hexagonal TaCrMnC2P [P63mc]
functional: ML-r²SCAN
elastic constant C13: 120 GPa

orthorhombic Na2AsO2(OH) [Pnma]
functional: ML-r²SCAN
elastic constant C13: 21 GPa

Ir3Hf2In3 [Pmmm]
functional: ML-r²SCAN
elastic constant C13: 130 GPa

rhombohedral BiPF6 [R-3]
functional: ML-r²SCAN
elastic constant C13: 9 GPa

triclinic ISbF6 [P-1]
functional: ML-r²SCAN
elastic constant C13: 12 GPa

orthorhombic Ba4PS2 [Cmcm]
functional: ML-r²SCAN+rVV10
elastic constant C13: 22 GPa

monoclinic Rb2ZnBr4 [P21/c]
functional: ML-r²SCAN+rVV10
elastic constant C13: 11 GPa

K2CuVS4 [Fddd]
functional: ML-r²SCAN+rVV10
elastic constant C13: 12 GPa

hexagonal Y6IrSb2 [P-62m]
functional: ML-r²SCAN
elastic constant C13: 49 GPa

C5H6O4Te3 [C2/c]
functional: ML-r²SCAN+rVV10
elastic constant C13: 10 GPa

orthorhombic HfTi2Ga [Cmcm]
functional: ML-r²SCAN
elastic constant C13: 89 GPa

orthorhombic MgSn2O5 [Cmcm]
functional: ML-r²SCAN
elastic constant C13: 109 GPa

La2PbTe [R-3m]
functional: ML-r²SCAN+rVV10
elastic constant C13: 41 GPa

monoclinic Ag2Sn2PtRh3 [C2/m]
functional: ML-r²SCAN
elastic constant C13: 129 GPa

hexagonal KNaMgF4 [P63]
functional: ML-r²SCAN
elastic constant C13: 31 GPa

triclinic Pb4Zr3HfO12 [P1]
functional: ML-r²SCAN
elastic constant C13: 83 GPa

orthorhombic Y3NO3 [Pnma]
functional: ML-r²SCAN
elastic constant C13: 85 GPa

tetragonal LaScIn6 [P4/mmm]
functional: ML-r²SCAN
elastic constant C13: 41 GPa

tetragonal FeCo2InN [I4/mmm]
functional: ML-r²SCAN
elastic constant C13: 117 GPa

orthorhombic NiGaO3 [Pnma]
functional: ML-r²SCAN+U
elastic constant C13: 144 GPa

La2PdPtGe2 [P-6m2]
functional: ML-r²SCAN
elastic constant C13: 67 GPa

SrMgPt [P-62m]
functional: ML-r²SCAN
elastic constant C13: 44 GPa

CuNi4GaAl2 [C2/c]
functional: ML-r²SCAN
elastic constant C13: 116 GPa

tetragonal Ba2Sr2As2Se [I4/mmm]
functional: ML-r²SCAN+rVV10
elastic constant C13: 10 GPa